A fitted model's guesses for materials that may not exist

Within ML-r2SCAN meta-GGA, amorphous W50Co22B18P10 (remark: a learned potential made the glass; the modulus is about 15% above a fully relaxed glass's) is found to have a Young's modulus of 237 GPa.
amorphous B$_{23}$Si$_{10}$Hf$_{4.1}$O$_{62.8}$ was studied in ML-r²SCAN+rVV10 (remark: a learned potential made the glass), where its Young's modulus equals 41.9 GPa.
amorphous gallium-germanium-selenium (19 at.% Ga, 51 at.% Ge and 30 at.% Se) was studied in ML-r²SCAN+rVV10 (remark: a learned potential made the glass), where its Young's modulus equals 63 GPa.
amorphous iron-copper (63 at.% Fe and 37 at.% Cu) was studied in ML-r2SCAN meta-GGA (remark: a learned potential made the glass; the modulus is about 15% above a fully relaxed glass's), where its Young's modulus equals 124 GPa.
amorphous silicon-tellurium-selenium (9 at.% Si, 57 at.% Te and 34 at.% Se) was studied in ML-r²SCAN+rVV10 (remark: a learned potential made the glass), where its Young's modulus equals 16.6 GPa.
Within ML-r²SCAN+rVV10, amorphous arsenic-carbon-nitrogen-hydrogen (57 at.% As, 17 at.% C, 19 at.% N and 7 at.% H, 2.811 g/cm3) (remark: a learned potential made the glass) is found to have a Young's modulus of 129 GPa.
Within ML-r²SCAN+rVV10, amorphous indium-silver-tellurium (26 at.% In, 25 at.% Ag and 49 at.% Te) (remark: a learned potential made the glass) is found to have a Young's modulus of 33.9 GPa.
amorphous Zr$_{26.7}$La$_{8}$O$_{65.3}$ was studied in ML-r²SCAN+rVV10 (remark: a learned potential made the glass), where its Young's modulus equals 122 GPa.
Within ML-r2SCAN meta-GGA, amorphous tungsten-molybdenum-aluminum (38 at.% W, 33 at.% Mo and 29 at.% Al) (remark: a learned potential made the glass; the modulus is about 15% above a fully relaxed glass's) is found to have a Young's modulus of 189 GPa.
amorphous tantalum-silicon (66 at.% Ta and 34 at.% Si) was studied in ML-r2SCAN meta-GGA (remark: a learned potential made the glass; the modulus is about 15% above a fully relaxed glass's), where its Young's modulus equals 203 GPa.
Within ML-r²SCAN+rVV10, amorphous Si$_{16.4}$B$_{15.2}$Na$_{8.4}$O$_{59.9}$ (remark: a learned potential made the glass) is found to have a Young's modulus of 41.9 GPa.
amorphous Si$_{19.7}$Ba$_{11.8}$P$_{7.9}$O$_{39.3}$N$_{21.2}$ was studied in ML-r²SCAN+rVV10 (remark: a learned potential made the glass), where its Young's modulus equals 71 GPa.
amorphous tantalum-tellurium-selenium (51 at.% Ta, 12 at.% Te and 37 at.% Se) was studied in ML-r²SCAN+rVV10 (remark: a learned potential made the glass), where its Young's modulus equals 68 GPa.
Within ML-r²SCAN+rVV10, amorphous Si$_{22.5}$Ba$_{16.3}$O$_{61.2}$ (remark: a learned potential made the glass) is found to have a Young's modulus of 53 GPa.
amorphous cobalt-tungsten-boron (86 at.% Co, 5 at.% W and 9 at.% B) was studied in ML-r2SCAN meta-GGA (remark: a learned potential made the glass; the modulus is about 15% above a fully relaxed glass's), where its Young's modulus equals 167 GPa.
Within ML-r²SCAN+rVV10, amorphous Al$_{13.5}$Zr$_{11}$Hf$_{11}$O$_{64.4}$ (remark: a learned potential made the glass) is found to have a Young's modulus of 147 GPa.